Compound, Symmetry, Functional, Formation enthalpy [eV/atom]
V3Ge3Sb2As, "P4/nmm, #129", ML-r2SCAN, -0.17
TiBe8Ge3Si4P16, "I-4, #82", ML-r2SCANh, -0.42